Surrogate-model predictions

Q: What does estimated r2SCAN+rVV10 give for NiAl(110) on top of CrB-type TaB(101) (remark: this method has passed no lab check, and failed one on pairs that react)?
A: The W_sep is 3.5 J/m^2.

Task: estimate the estimated r2SCAN+rVV10 result for the TiH₂(101) [I4/mmm]/4H SiC(0001)B interface (remark: this method failed a lab check: work of separation).
Answer: W_sep 3.24 J/m^2